interface of AlN with Mg0.1875Cd0.25Zn0.5625O, coherently strained to (0001)-oriented ZnO; ML-HSE06+SOC (remark: this method failed a lab check); electron barrier from the first layer into the second -1.58 eV
interface of GaAs with Al0.125Ga0.875As0.5P0.5, coherently strained to (001)-oriented GaP; ML-HSE06+SOC (remark: this method failed a lab check); electron barrier from the first layer into the second 0.02 eV
Si0.5625Ge0.3125Sn0.125/Si0.1875Ge0.8125 on Ge(001); ML-HSE06+SOC (remark: this method failed a lab check); electron barrier from the first layer into the second 0.22 eV
interface of Si with In0.375Ga0.625As0.25P0.75, coherently strained to (110)-oriented AlAs; ML-HSE06+SOC (remark: this method failed a lab check); electron barrier from the first layer into the second 0.49 eV
interface of GaSb with Zn0.5Mg0.5Te, coherently strained to (001)-oriented InAs; ML-HSE06+SOC (remark: this method failed a lab check); electron barrier from the first layer into the second 0.66 eV
interface of Zn0.0625Cd0.9375S0.0625Te0.9375 with MgS0.125Te0.875, coherently strained to (001)-oriented CdTe; ML-HSE06+SOC (remark: this method failed a lab check); electron barrier from the first layer into the second 0.94 eV
interface of In0.125Ga0.875As with Al0.125Ga0.875As0.75P0.25, coherently strained to (001)-oriented InP; ML-HSE06+SOC (remark: this method failed a lab check); electron barrier from the first layer into the second 0.32 eV
interface of InP with Zn0.375Cd0.625S0.3125Se0.6875, coherently strained to (110)-oriented Ge; ML-HSE06+SOC (remark: this method failed a lab check); electron barrier from the first layer into the second -0.20 eV
interface of InAs with Hg0.5Mg0.5Te, coherently strained to (001)-oriented Zn0.25Cd0.75Se; ML-HSE06+SOC (remark: this method failed a lab check); electron barrier from the first layer into the second 0.86 eV
interface of GaAs0.0625Sb0.9375 with In0.8125Al0.1875As, coherently strained to (001)-oriented GaAs0.625Sb0.375; ML-HSE06+SOC (remark: this method failed a lab check); electron barrier from the first layer into the second -0.71 eV
interface of InP0.875Sb0.125 with Al0.875Ga0.125Sb, coherently strained to (001)-oriented In0.125Al0.875Sb; ML-HSE06+SOC (remark: this method failed a lab check); electron barrier from the first layer into the second 1.09 eV
interface of In0.6875Ga0.3125As0.125P0.875 with In0.25Ga0.75As, coherently strained to (110)-oriented Al0.75Ga0.25P; ML-HSE06+SOC (remark: this method failed a lab check); electron barrier from the first layer into the second 0.00 eV